Estimated by a model fitted to DFT

{"compound": "Cu2O", "space_group": "Pn-3m", "system": "As_int^+1, cuprite", "method": "ML-r2SCAN", "migration barrier [eV]": 0.58}
{"compound": "sphalerite-type CdTe", "system": "Fe_i interstitial beside a calcium atom occupying a cadmium site", "method": "ML-HSE06", "remark": "shallow levels aren't counted", "+1/0 level, VBM-referenced [eV]": 1}